{"compound": "MgCu6O8", "space_group": "Fm-3m", "method": "ML-r²SCAN", "wavelength of the dip in reflectivity [nm]": 588}
{"compound": "Sr2AgGe", "space_group": "P2_1/m", "method": "ML-r²SCAN", "wavelength of the dip in reflectivity [nm]": 430}
{"compound": "Ca6SbO8", "space_group": "Fm-3m", "method": "ML-r²SCAN", "wavelength of the dip in reflectivity [nm]": 537}
{"compound": "La4PtAu", "space_group": "P21/m", "method": "ML-r²SCAN", "wavelength of the dip in reflectivity [nm]": 447}
{"compound": "CaZrSb", "space_group": "I4/mmm", "method": "ML-r2SCAN+rVV10", "wavelength of the dip in reflectivity [nm]": 588}
{"compound": "Hf4MgBiAsP", "space_group": "R-3", "method": "ML-r²SCAN", "wavelength of the dip in reflectivity [nm]": 486}
{"compound": "Ti3TaC3", "space_group": "Cmcm", "method": "ML-r²SCAN", "wavelength of the dip in reflectivity [nm]": 480}
{"compound": "ScZrSiCu", "space_group": "F-43m", "method": "ML-r²SCAN", "wavelength of the dip in reflectivity [nm]": 492}